Estimates, from a fitted model

For each compound: ML-estimated formation enthalpy [eV/atom]; ML-estimated volume per atom [Å³]; ML-estimated Debye temperature [kelvins]
Al3Co = -0.40, 14.3, 551
Pt2TiSb = -0.74, 17.0, 183
RuSn = -0.19, 18.1, 301
La4Al5 = -0.48, 26, 281
Sm2Cd4Te3Se4 = -1.08, 29, 175
ZrIn = -0.44, 22, 309
AgGe = 0.09, 18.5, 234
Y2W4S3O21 = -2.21, 14.0, 310
CeZr2 = -0.07, 27, 181
PrMn6 = -0.07, 15.7, 329
VOsSe = -0.38, 15.9, 319
Ba2PtN2 (I4/mmm) = -0.70, 22, 218
EuCoGe4 = -0.44, 18.7, 288
NaCdBr3 (P63/mmc) = -1.37, 29, 149
TaF3 = -2.91, 13.4, 259
CaCeS3 = -2.26, 25, 298
Zr7O8 = -3.02, 12.4, 504
Sr0.7Ca0.3H2O2 = -2.01, 11.3, 363
CaSi3 = -0.29, 18.8, 511
Ag3CuSe2 = -0.17, 19.5, 162
ZrBr5 = -1.42, 33, 122
AlSn2 = -0.05, 24, 239
Bi2Se2.64Te0.36 (R-3m) = -0.28, 29, 177
SmFO = -4.18, 14.2, 395
CuBiSe2 = -0.31, 24, 183
Co3GaSn (Pm-3m) = -0.15, 13.3, 361
CrO = -1.94, 10.3, 513
Yb23Sr6 = -0.07, 43, 117
Ho3Rh = -0.57, 26, 152
Na2MoF6 = -2.86, 14.2, 329
Ca2Si3Pb4SeO15 = -2.26, 14.8, 312
RbGaF4 = -3.06, 14.9, 334